Machine-learning estimates, not calculations

1. Si(111) grown on Ca3VN3(010): surrogate r²SCAN+rVV10 interface separation energy 1.83 J/m²
2. Fm-3m SnF3(110) on P21/m ZrS3(001): surrogate r²SCAN+rVV10 interface separation energy 0.12 J/m²
3. Li(100) grown on Y2Ge2O7(001): surrogate r²SCAN+rVV10 (remark: this method failed a lab check: work of separation) interface separation energy 1.23 J/m²
4. PdHg(110) grown on K3OI(110): surrogate r²SCAN+rVV10 (remark: this method failed a lab check: work of separation) interface separation energy 0.38 J/m²
5. Nd(0001) grown on CrBr3(0001): surrogate r²SCAN+rVV10 (remark: this method failed a lab check: work of separation) interface separation energy 1.15 J/m²
6. GaSb(111)B grown on BaSe3(100): surrogate r²SCAN+rVV10 interface separation energy 1.17 J/m²
7. R-3m NaLuS2(10-14) on Pnma SrHfO3(001): surrogate r²SCAN+rVV10 interface separation energy 0.94 J/m²
8. P63/mmc V2AlC(0001) on Pm-3m HoHg(111): surrogate r²SCAN+rVV10 interface separation energy 3.16 J/m²
9. Na(110)–C40-type VSi2(11−21) interface: surrogate r²SCAN+rVV10 (remark: this method has passed no lab check, and failed one on pairs that react) work of interfacial separation per unit area 1.07 J/m²
10. P2/c ZnWO4(110) on Pnma SrIn2O4(100): surrogate r²SCAN+rVV10 interface separation energy 2.18 J/m²
11. Pb(111) grown on NbIr3(100): surrogate r²SCAN+rVV10 interface separation energy 3.21 J/m²
12. Th3N4(0001) grown on YCuS2(001): surrogate r²SCAN+rVV10 interface separation energy 0.85 J/m²
13. HfB12(111) grown on LaRu2(111): surrogate r²SCAN+rVV10 interface separation energy 4.64 J/m²
14. ZrPtGe(001) grown on CdSnP2(101): surrogate r²SCAN+rVV10 (remark: this method failed a lab check: work of separation) interface separation energy 1.76 J/m²
15. NaHoS2(10-14) grown on rhombohedral MoS2(0001): surrogate r²SCAN+rVV10 interface separation energy 0.31 J/m²
16. Im-3m Nb(110) on Pm-3m SrHg(110): surrogate r²SCAN+rVV10 interface separation energy 2.01 J/m²
17. I4/mmm WSi2(001) on I4/mmm Ba2HfS4(001): surrogate r²SCAN+rVV10 (remark: this method failed a lab check: work of separation) interface separation energy 0.88 J/m²
18. P6/mmm LaGa2(10-12) on Pm-3m Ni3Si(111): surrogate r²SCAN+rVV10 interface separation energy 2.58 J/m²
19. Na(111) grown on V3Sb(100): surrogate r²SCAN+rVV10 interface separation energy 1.13 J/m²
20. Im-3m V(100) on R-3m Cs2O(0001): surrogate r²SCAN+rVV10 (remark: this method failed a lab check: work of separation) interface separation energy 0.51 J/m²
21. P4/nmm InBi(001) on Fm-3m HgPo(100): surrogate r²SCAN+rVV10 interface separation energy 0.56 J/m²
22. C2/m NbTe2(20-1) on P-3m1 ZrS2(0001): surrogate r²SCAN+rVV10 (remark: this method failed a lab check: work of separation) interface separation energy 0.34 J/m²
23. HoTl(100) grown on ZnIn2Se4(001): surrogate r²SCAN+rVV10 (remark: this method failed a lab check: work of separation) interface separation energy 2.57 J/m²
24. VN(100) grown on Co2B(110): surrogate r²SCAN+rVV10 interface separation energy 3.49 J/m²
25. Al(111) grown on BaGeF6(11-20): surrogate r²SCAN+rVV10 (remark: this method failed a lab check: work of separation) interface separation energy 0.31 J/m²
26. Fm-3m Co(100) on Pm-3m HoTl(111): surrogate r²SCAN+rVV10 interface separation energy 2.92 J/m²
27. NiS(10-11) grown on LaRh(010): surrogate r²SCAN+rVV10 interface separation energy 2.7 J/m²
28. Pbcn FeAl3Si2(100) on Cmcm ZrSi2(001): surrogate r²SCAN+rVV10 interface separation energy 2.24 J/m²
29. CuAu(101)–rock salt-type ZrN(110) interface: surrogate r²SCAN+rVV10 (remark: this method has passed no lab check, and failed one on pairs that react) work of interfacial separation per unit area 2.82 J/m²
30. ZrIr3(110) grown on ZrMo2(110): surrogate r²SCAN+rVV10 interface separation energy 6.54 J/m²
31. NbRh3(100) grown on cubic SrZrO3(100): surrogate r²SCAN+rVV10 (remark: this method failed a lab check: work of separation) interface separation energy 1.93 J/m²
32. Co2Si(101) grown on TiSb2(101): surrogate r²SCAN+rVV10 interface separation energy 3.01 J/m²